# Values estimated by a neural network for possibly hypothetical materials (not simulated directly)

[ML-r2SCAN] Ta6GeHf5 [Immm]: L* value = 78.0
[ML-r2SCAN] CuPdAsSe2 [Cmc21, No. 36]: Fermi-level spin polarization magnitude = 2.8 %